Properties predicted by machine learning for known or invented materials.

When rhombohedral Fe8Sn3Mg (R3m) is calculated with ML-r2SCAN, the longitudinal elastic wave velocity (vl) is 4.82 km/s.